Estimates, from a fitted model

Each compound, then its ML-estimated longitudinal sound speed [km/s]
LuCo0.14SbPd0.86 is 4.16
CeZn2Bi2 is 3.19
Zn0.74Ni0.18Mg0.08Al1.592Mn0.398O4 is 8.2
La0.85Pr0.15 is 2.66
Cr0.9Pt0.1 is 5.7
LuNi0.98Na0.02Sb is 4.43
Co5Si2 is 6.4
Ca2MnSb2 is 4.09